Crystal; Symmetry; Functional; Unscreened plasma frequency [eV]
Ca2InGa; Fm-3m, cubic; ML-DFT (r2SCAN); 6.17
Fe2Co7Mo2As5; I4/m; ML-DFT (r2SCAN); 1.86
Sc3Zn2FeNi5; P-3m1, trigonal; ML-DFT (r2SCAN); 3.01
Mn2Pd5Al; I4/mcm; ML-DFT (r2SCAN); 3.89
Si2CuGa; P4/mmm; ML-DFT (r2SCAN); 7.30
CoSi11Ni2Sn; P-3m1, trigonal; ML-DFT (r2SCAN); 3.57
Ca2MgGa3Au6; I4/mmm, tetragonal; ML-DFT (r2SCAN); 5.66
TiTa3C4; Pm-3m, cubic; ML-DFT (r2SCAN); 7.39
Tl2Cu7IrAu8; I4/m, tetragonal; ML-DFT (r2SCAN); 4.49
Mg2HfPd2; Cmmm, orthorhombic; ML-DFT (r2SCAN); 5.42
Hf3ZrIn6AsPd5; I4/mmm; ML-DFT (r2SCAN); 3.40
ScRhIrLa; F-43m, cubic; ML-DFT (r2SCAN); 3.33
CeFe9Si4; I4/mcm, tetragonal; ML-DFT (r2SCAN); 2.44
Ti15VCrRu3Pt6; P4/mmm; ML-DFT (r2SCAN); 2.99
I2AlCr; Fm-3m; ML-DFT (r2SCAN); 3.06
ScZnCoCu; P4mm, tetragonal; ML-DFT (r2SCAN); 3.96
Zr3CoSb12; P4mm; ML-DFT (r2SCAN); 2.70
Zr4Ge6Mo3; P4/mmm; ML-DFT (r2SCAN); 2.99
PdSi3; R-3m, rhombohedral; ML-DFT (r2SCAN); 5.13
HfNi4Sn6; I-42m, tetragonal; ML-DFT (r2SCAN); 3.67
SrNiZnGe2; I-4m2, tetragonal; ML-DFT (r2SCAN); 4.82
Ge6N; P-31m, trigonal; ML-DFT (r2SCAN); 2.28
V4Fe3Ru2; P-3m1, trigonal; ML-DFT (r2SCAN); 3.26
CrZn15; P-6m2, hexagonal; ML-DFT (r2SCAN); 5.59
ZrZn4Rh5; P4/mmm, tetragonal; ML-DFT (r2SCAN); 4.75
W8NbCr2; C2/m, monoclinic; ML-DFT (r2SCAN); 5.10
CaRhIr2Zn4; R-3m, rhombohedral; ML-DFT (r2SCAN); 3.92
BiPd7O12; Cm; ML-r2SCAN+U; 1.44
La3Cu4S4O2; I4/mmm, tetragonal; ML-DFT (r2SCAN); 2.04
Ta3Ir4Al; P4/mmm, tetragonal; ML-DFT (r2SCAN); 6.66
Ba2LaCr2O7; I4/mmm; ML-r2SCAN+U; 1.26
Pd2Au9Mg; P4/mmm, tetragonal; ML-DFT (r2SCAN); 6.52